Surrogate-model predictions

With ML-estimated HSE06, we obtain for the F_O-O_i complex in low quartz (O2Si) (remark: shallow levels aren't counted) a (0/−1) level's depth below the conduction band minimum of 5.38 eV. Calculations on the In_Hf-Nb_Hf complex in monoclinic HfO2 with ML-estimated HSE06 (remark: shallow levels aren't counted) yield a (−1/−2) level's depth below the conduction band minimum of 0.95 eV. Calculations on the Be_Al-Y_Al complex in α-Al2O3 with ML-predicted HSE06 (remark: shallow levels aren't counted) yield a (+2/+1) level's depth below the conduction band minimum of 7.78 eV. With surrogate HSE06, we obtain for In on Zr's site next to a vacancy of O in HfZrO4 in Pc (an ordered alloy) (remark: shallow levels aren't counted) a (+1/−1) level's depth below the conduction band minimum of 1.84 eV. With surrogate HSE06, we obtain for the In_Sn-Te_O complex in rutile O2Sn (remark: shallow levels aren't counted) a (+1/−1) level's depth below the conduction band minimum of 1.12 eV.